Machine-learning estimates for materials that may not exist (not calculations).

[ML-r²SCAN+rVV10] Ba2CaBi3P5 [Pnnm, #58]: compression modulus = 41.5 GPa
[ML-HSE06+SOC] SiGe (Ge content 90.625%)/Al0.25Ga0.75As0.3125Sb0.6875 interface, pseudomorphic on InP(001) (remark: this method failed a lab check): E_v(Si0.09375Ge0.90625) - E_v(Al0.25Ga0.75As0.3125Sb0.6875) = 0.18 eV
[ML-PBEsol] GeSb8PdRu3 [Fm-3m, #225]: compression modulus = 114 GPa
[ML-r²SCAN with HSE06 band edges] SrCu2GeS4 [P3221, #154], La replacing Cu (La_Cu), in the growth regime where the defect forms most readily (remark: further charges may be stable): formation energy with the Fermi level at midgap = 3.36 eV
[ML-r²SCAN with HSE06 band edges] TlPt2S4 [P2/m, #10], P replacing S (P_S), in the growth regime where the defect forms most readily (remark: further charges may be stable): formation energy with the Fermi level at midgap = 1.26 eV
[ML-HSE06] Y2Sc3Al5Hg5Te20 [P21, #4]: estimated VBM–CBM gap = 1.59 eV
[ML-r2SCAN] SrAgAu2Al2 [P-3m1]: estimated VBM–CBM gap = 0.00 eV
[ML-r²SCAN+rVV10] FeMg7As8P8 [P1, #1]: shear modulus μ = 27.1 GPa
[ML-HSE06] Si2P2O7 (10-1) surface [C2/m, #12], from the bulk band edges: ionization energy = 7.80 eV
[an ML model of the study of adsorption in HSE06 (starting from r²SCAN's structures)] Si3S4 (111) surface [Cmmm, #65]: fluorine adsorption energy calculated with the HSE06 hybrid functional = -0.69 eV
[ML-r²SCAN+U] MgCo5O8 [I-4m2, #119]: effective hole mass = 5.1 m_e
[ML-r2SCAN] amorphous Zr80Sr14Hf6 oxide (remark: a learned potential made the glass): static dielectric constant ε_0 = 21.6